According to ML-HSE06, the (110) surface of InNbO4 (space group C2/m) (from the bulk band edges) has an ionization energy of 7.86 eV.

According to ML-r2SCAN, a Be contact on α-Ga₂O₃(0001) has an interface energy of -4.29 J/m².

According to ML-HSE06, KBeInI4 (space group Cmc21) has a predicted band gap of 3.58 eV.

According to ML-r2SCAN, a (0 0 1) slab of In1 Se1 Y3 (space group Pnma) has a work function of 2.87 eV.

According to ML-r2SCAN, B3 Fe5 Ge1 Ta2 (space group Cmmm) has a plasma frequency of 2.43 eV.

At the ML model of a learned potential level, glassy Si₀.₈₂Ta₀.₁₈O₁.₀₄₅N₀.₆₉₇ shows a density of 3.73 g/cm³.

According to an ML model of a dielectric-dependent hybrid + spin-orbit coupling, the KTaO₃/La₀.₅Y₀.₅ScO₃ heterojunction, strained to KNbO₃ (001) (remark: this method failed a lab check) has a hole barrier from the first layer into the second of -0.07 eV.

According to ML-r2SCAN, Al1 Cu1 W4 Zn2 (space group I4̄2m) (remark: without LO-TO splitting) has a highest zone-center phonon frequency of 340 cm-1.

According to ML-HSE06, a (0 0 1) slab of Au1 O3 S1 (space group P1̄) (from the bulk band edges) has an ionization energy of 7.15 eV.

According to ML-r2SCAN, the V_{N} (q = 0) defect in Al2 N1 Ti6 (space group P4/mmm) (nitrogen-rich environment) has a formation energy of 4.13 eV.

According to ML-r2SCAN with HSE06 band edges, the V_{Cu} defect in Cu2 S1 Si1 Te3 Zn1 (space group Cm) (remark: further charges may be stable) has a transition level above valence band (0/-1) of 0.03 eV.

According to ML-r2SCAN+rVV10 with HSE06 band edges, the Ru(112̄0)/single-layer WSe₂ contact (remark: this method failed a lab check) has an electron barrier of 0.87 eV.

According to ML-r2SCAN on a learned potential's paths, O vacancy hopping in Nb1 O6 Sr3 (space group R3̄) (ion charge: -2, path: the easiest) has a migration barrier of 0.89 eV.

At the ML-HSE06 + spin-orbit coupling level, the InAs₀.₆₈₇₅P₀.₃₁₂₅/InAs₀.₁₈₇₅P₀.₈₁₂₅ heterojunction, strained to In₀.₇₅Al₀.₂₅As (001) (remark: this method failed a lab check) shows an electron barrier from the first layer into the second of 0.24 eV.

According to ML-r2SCAN, amorphous W42Ir23Pd35 (remark: a learned potential made the glass) has a density of 15.93 g/cm³.

According to ML-r2SCAN+rVV10 with HSE06 band edges, the In(101)/single-layer BiOCl contact (remark: this method failed a lab check) has an electron barrier of -0.31 eV.